the AgNb0.75Sb0.25O3/Ba0.5Sr0.5Hf0.25Ti0.75O3 interface, coherently strained to (001)-oriented SrTiO3 was studied in an ML model of a dielectric-dependent hybrid with spin–orbit coupling (remark: this method failed a lab check), where its CBO (Ba0.5Sr0.5Hf0.25Ti0.75O3 relative to AgNb0.75Sb0.25O3) equals 0.54 eV.

Within an ML model of a dielectric-dependent hybrid with spin–orbit coupling, the K0.5Na0.5NbO3/SrSnO3 interface, coherently strained to (001)-oriented KTaO3 (remark: this method failed a lab check) is found to have a CBO (SrSnO3 relative to K0.5Na0.5NbO3) of 0.85 eV.

Within an ML model of a dielectric-dependent hybrid with spin–orbit coupling, the β-AlGaO3/β-(Al0.75In0.25)2O3 interface, coherently strained to (010)-oriented β-Al0.25Ga1.75O3 (remark: this method failed a lab check) is found to have a CBO (β-Al1.5In0.5O3 relative to β-AlGaO3) of -0.34 eV.

Within an ML model of a dielectric-dependent hybrid with spin–orbit coupling, the PbTiO3/BaSnO3 interface, coherently strained to (001)-oriented La0.5Y0.5Ga0.5Sc0.5O3 (remark: this method failed a lab check) is found to have a CBO (BaSnO3 relative to PbTiO3) of -0.39 eV.

the PbTiO3/Ba0.5Ca0.5Sn0.75Ti0.25O3 interface, coherently strained to (001)-oriented GdScO3 was studied in an ML model of a dielectric-dependent hybrid with spin–orbit coupling (remark: this method failed a lab check), where its CBO (Ba0.5Ca0.5Sn0.75Ti0.25O3 relative to PbTiO3) equals 1.09 eV.

the β-Al0.5In0.25Ga1.25O3/β-(Al0.75In0.25)2O3 interface, coherently strained to (001)-oriented β-Al0.5In0.25Ga1.25O3 was studied in an ML model of a dielectric-dependent hybrid with spin–orbit coupling (remark: this method failed a lab check), where its CBO (β-Al1.5In0.5O3 relative to β-Al0.5In0.25Ga1.25O3) equals 0.60 eV.

the Ba0.5Pb0.5SnO3/BaSnO3 interface, coherently strained to (001)-oriented GdScO3 was studied in an ML model of a dielectric-dependent hybrid with spin–orbit coupling (remark: this method failed a lab check), where its CBO (BaSnO3 relative to Ba0.5Pb0.5SnO3) equals -0.21 eV.

the BiAlO3/PbZr0.25Ge0.75O3 interface, coherently strained to (001)-oriented SrTiO3 was studied in an ML model of a dielectric-dependent hybrid with spin–orbit coupling (remark: this method failed a lab check), where its CBO (PbZr0.25Ge0.75O3 relative to BiAlO3) equals 0.64 eV.

Within an ML model of a dielectric-dependent hybrid with spin–orbit coupling, the β-(Al0.625Ga0.375)2O3/β-(Al0.75Ga0.25)2O3 interface, coherently strained to (010)-oriented β-Ga2O3 (remark: this method failed a lab check) is found to have a CBO (β-Al1.5Ga0.5O3 relative to β-Al1.25Ga0.75O3) of 0.18 eV.

the KTa0.25Sb0.75O3/YScO3 interface, coherently strained to (001)-oriented BaHf0.25Ti0.75O3 was studied in an ML model of a dielectric-dependent hybrid with spin–orbit coupling (remark: this method failed a lab check), where its CBO (YScO3 relative to KTa0.25Sb0.75O3) equals 3.95 eV.

β-In0.5Ga1.5O3/β-Al1.5Ga0.5O3 on β-Al0.25In0.25Ga1.5O3(001) was studied in an ML model of a dielectric-dependent hybrid with spin–orbit coupling (remark: this method failed a lab check), where its CBO (β-Al1.5Ga0.5O3 relative to β-In0.5Ga1.5O3) equals 1.48 eV.

the K0.5Ag0.5TaO3/NaSbO3 interface, coherently strained to (001)-oriented NaTa0.5Sb0.5O3 was studied in an ML model of a dielectric-dependent hybrid with spin–orbit coupling (remark: this method failed a lab check), where its CBO (NaSbO3 relative to K0.5Ag0.5TaO3) equals -0.98 eV.

Within an ML model of a dielectric-dependent hybrid with spin–orbit coupling, β-Al0.5Ga1.5O3/β-Al1.25In0.25Ga0.5O3 on β-Al0.75In0.25GaO3(−201) (remark: this method failed a lab check) is found to have a CBO (β-Al1.25In0.25Ga0.5O3 relative to β-Al0.5Ga1.5O3) of 0.45 eV.

the SrSnO3/LaGa0.25Sc0.75O3 interface, coherently strained to (001)-oriented PbHfO3 was studied in an ML model of a dielectric-dependent hybrid with spin–orbit coupling (remark: this method failed a lab check), where its CBO (LaGa0.25Sc0.75O3 relative to SrSnO3) equals 2.76 eV.

Within an ML model of a dielectric-dependent hybrid with spin–orbit coupling, β-Al1.25In0.5Ga0.25O3/β-Al1.25Ga0.75O3 on β-Al0.75Ga1.25O3(010) (remark: this method failed a lab check) is found to have a CBO (β-Al1.25Ga0.75O3 relative to β-Al1.25In0.5Ga0.25O3) of 1.04 eV.

Within an ML model of a dielectric-dependent hybrid with spin–orbit coupling, Y0.5Bi0.5ScO3/LaScO3 on K0.5Ag0.5NbO3(001) (remark: this method failed a lab check) is found to have a CBO (LaScO3 relative to Y0.5Bi0.5ScO3) of 1.09 eV.